Estimates, from a fitted model

For each compound: ML-estimated elastic constant C11 [gigapascals]; ML-estimated Young's modulus [GPa]; ML-estimated Debye temperature [kelvins]; ML-estimated volume per atom V₀ [Å³]; ML-estimated highest optical mode frequency [cm⁻¹]
K3NaCr2S8 | 33 21.1 217 25.8 519
Ba2Li9Cu4Sb4P3 | 100 79 310 19.59 406
Ir0.776Ni0.024Co6.32W0.88 | 310 292 422 11.74 275
Gd0.97Ho0.03 (P63/mmc) | 68 55 178 33.1 121
Yb5Ga17Co4Si6 | 160 130 313 16.79 366
CdBrF3 | 62 37.4 204 17.15 501
NaLaO2 | 160 111 380 15.98 446
LaFe12 | 180 169 383 13.67 328
NiRh6O3 | 310 174 334 11.90 515
Ga0.9Fe0.1 | 130 114 307 17.17 271
Mo3Sb3.11Te3.89 | 140 114 249 23.8 281
Sr2CeNbO6 (Fm-3m) | 210 149 401 14.88 750
LaPb6Sn6 | 65 46.7 144 29.2 128
AgI6InRb2 | 26 18.2 111 40.9 164
Na0.97Li0.03Br | 40 28.2 219 26.6 159
RbNiI3 (P63/mmc) | 27 18.3 119 35.2 208
MnIF | 60 35.2 188 23.6 339
NdLa | 49 40.1 151 35.6 114
CsSm3F10 | 110 80 296 15.63 483
Co2O | 220 121 363 10.38 467
BeNb2Pb3O9 | 150 121 325 13.26 928
Ho0.77Tm0.23Al13 | 130 109 436 17.80 356
Y0.8Er0.2Fe2 | 140 118 332 16.56 275
HfZn2Pt | 190 135 246 15.83 208